A machine-learned model estimated all of the following values to approximate the stated functional; they are not calculations or measurements. Some random noise has been added.

The interfacial work of separation for Sn(100) deposited over 7.9e14 atoms/cm² of Al on fluorite-type CaF2(111) (remark: this method failed a lab check: a work of adhesion's change between two substrates), according to surrogate r2SCAN+rVV10, is about 0.4 J/m2.
For a film of Ag(111) on Ta3N5(110) (pseudobrookite structure) with N impurities at 3.6e14 cm⁻² at the interface (remark: this method failed its lab check), surrogate r2SCAN+rVV10 gives the relaxed adhesion energy (work per area to split the interface, minimized over which surface keeps the impurity) as 1.0 J/m2.
For a single Li interstitial at the interface between amorphous Dy0.9Si0.1O1.55 and SiGe(001) (remark: an idealized interface; a learned potential made the glass), the dopant segregation energy (positive if the dopant prefers the semiconductor interior to every interface site) at the surrogate r2SCAN level of theory is -2.52 eV.
Next is a complex of substitutional Cr on the Si site and the Sn-on-Ge substitution at nearest-neighbour separation in SiGe, ordered as zinc blende (the real alloy is random) (remark: all defects neutral), where surrogate HSE06 puts the defect-defect binding energy at about 0.0 eV.
Going by surrogate HSE06, the pair binding strength (energy by which the neutral pair lies below its separate neutral constituents) for interstitial W immediately neighbouring one Pd atom in place of a host Hf atom in HfO2 (P21/c) should be 7.5 eV.
For the interface between In(101) and TiSi(001) (FeB structure) containing a sheet density of 1.3e15 C atoms per cm² (remark: not checked against measurements), we find the surrogate r2SCAN work of adhesion (energy per area to part the interface into relaxed surfaces, leaving the impurity where the energy is lower) to be 0.34 J/m².
Property: pair binding energy (neutral charge states, negative if unbound); system: a defect pair in Ge with the Li_Ge substitutional defect next to an extra Cr atom between lattice sites; surrogate HSE06 value: 2.11 eV.
System: the amorphous SiO2/Si(001) heterointerface hosting one Zr atom in an interstitial position (remark: an idealized interface; a learned potential made the glass); functional: surrogate r2SCAN; solute segregation energy (energy with the dopant at its preferred interface site less that with it in the semiconductor): about 0.0 eV.
Based on surrogate r2SCAN+rVV10, the relaxed separation work for an interface holding S at a dose of 1.4e15 cm^-2 between Sn(100) and Li2O(111) (antifluorite structure) (remark: this method failed a lab check: a work of adhesion's change between two substrates) is estimated at about 0.51 J/m2.
The predicted binding energy (cost of moving the two defects far apart, all species neutral) for a defect pair in germanium with the Au-on-Ge substitution next to the H-on-Ge substitution, using surrogate HSE06, is 0.8 eV.
Method: surrogate r2SCAN; property: segregation energy (best interface site versus semiconductor bulk, negative values favour pile-up); structure: B on the Si sublattice at the interface that SiGe(001) forms with ScAl3 (remark: an idealized interface); value: about -0.35 eV.
At the surrogate HSE06 level, the binding energy (drop in energy from two distant neutral defects to one neutral pair) for the nearest-neighbour configuration of F at an interstitial site and one Mo atom in an interstitial position in HfSiO4 (I41/amd) is 5.7 eV.
For the V_Ge defect with one Hf atom in place of a host Si atom as its nearest neighbour in SiGe (F-43m), we find the surrogate HSE06 neutral complex binding energy to be 2.8 eV.
For a layer of Cu(111) on a substrate of Sr-ended orthorhombic perovskite-type SrZrO3(101) with 3.0 atoms/nm² of B sandwiched between them (remark: not checked against measurements), the film-substrate work of separation (including relaxation, with the impurity remaining on the surface where it is more stable) at the surrogate r2SCAN level of theory is about 1.8 J/m2.
The surrogate HSE06 prediction for the binding energy (separated minus paired, all defects neutral) of Si containing interstitial Ta and an extra S atom between lattice sites as nearest neighbours is 0.64 eV.
The entry for the W_i defect and the Zr_i defect side by side in HfZrO4 (remark: all defects neutral) records the surrogate HSE06 defect-defect binding energy as 0.49 eV.
Modelling an extra W atom between lattice sites immediately neighbouring the Ca-on-Ge substitution in SiGe, ordered as zinc blende (the real alloy is random) with surrogate HSE06, one finds that the binding energy (neutral pair relative to its separate neutral parts, positive if bound) is 1.9 eV.
